ML-HSE06 gives tetragonal Pr4Si2O7Se3 in #141 (remark: 4f levels left out) an estimated electronic band gap of 3.3 eV. ML-r2SCAN predicts that BaSr6Y3Ga3S17 in Cmc21 (temperature: 300) has an isotopically pure average lattice thermal conductivity at room temperature (r2SCAN, BTE) of 1.2 W/(m·K). ML-r2SCAN gives the (21-30) surface of Ba6NiIn2 in P-62m a work function Φ of 2.2 eV. ML-r2SCAN gives Mn4CoPt3 in Im-3m an estimated electronic band gap of 0.0 eV. ML-r2SCAN predicts that trigonal Ga3NiO3 in #150 has an estimated electronic band gap of 0.0 eV. ML-r2SCAN predicts that Zn5In in C2/m has a compression modulus of 68 GPa. ML-r2SCAN predicts that triclinic Mo2SrO5 in #2 has an electronic part of the relative permittivity (εel) of 7.4. ML-r2SCAN gives MgTaNi2 in P4/mmm a compression modulus of 137 GPa.